{"compound": "CaSc7V7O28(SeO4)", "space_group": "I222, #23", "system": "(1 0 1)-oriented surface", "method": "ML-r2SCAN", "specific surface energy [J m-2]": 0.8}
{"compound": "Ca4LaO(BO3)3", "space_group": "Cm, #8", "system": "(1 1 -2)-oriented surface", "method": "ML-r2SCAN", "specific surface energy [J m-2]": 1.0}
{"compound": "Zr3Mg", "space_group": "I-4, #82", "system": "(1 1 0)-oriented surface", "method": "ML-r2SCAN", "specific surface energy [J m-2]": 1.5}
{"compound": "CaLaSnNbO7", "space_group": "Imma, #74", "system": "(0 1 0)-oriented surface", "method": "ML-r2SCAN", "specific surface energy [J m-2]": 1.2}
{"compound": "CuSi(NO4)2", "space_group": "P21/m", "system": "(10-1) surface", "method": "ML-r2SCAN", "specific surface energy [J m-2]": 0.1}
{"compound": "Sm2Ga3Al3(BO3)8", "space_group": "P1, #1", "system": "(1 0 -2)-oriented surface", "method": "ML-r2SCAN", "specific surface energy [J m-2]": 1.1}
{"compound": "Hf6TaIn5", "space_group": "Cmmm", "system": "(100) surface", "method": "ML-r2SCAN", "specific surface energy [J m-2]": 1.6}
{"compound": "Rb3Nb2Br9", "space_group": "P63/mmc", "system": "(10-10) surface", "method": "ML-r2SCAN+rVV10", "specific surface energy [J m-2]": 0.2}